Machine-learning estimates, not calculations

Formula	Symmetry	Case	Functional	Migration barrier [eV]
SiC	F-43m	Ni migration by the vacancy mechanism, 3C, on Si's site, paired with a vacancy of Si, charge +1	ML-estimated r2SCAN	4.8